compound  space group  functional  remark  predicted band gap [eV]
Ta8B  C2/m  ML-DFT-HSE06  -  0.00
In2UBr4F2  C2/m  ML-DFT-HSE06  -  2.93
Co2Bi2SbAuS8  P-1  ML-DFT-HSE06  -  1.09
SrZn4S5  P213  ML-DFT-HSE06  -  3.22
Al2ZnInBiSb4  P-4m2  ML-DFT-HSE06  -  0.46
Zn2NiO3  P-3m1  ML-HSEsol  -  3.15
ordered LiTl3Se1.75S0.25  Ama2  ML-DFT-HSE06  -  1.12
BaZn2Sb2  P-3m1  ML-DFT-HSE06  -  0.04
CoZnAs  P4/nmm  ML-DFT-HSE06  -  0.00
Li2SmCuTeSeCr  Pmmn  ML-DFT-HSE06  4f levels left out  0.05
Na3Y(PO4)2  C2/m  ML-DFT-HSE06  -  6.70
HfIn3Ag6Au11  I4mm  ML-DFT-HSE06  -  0.00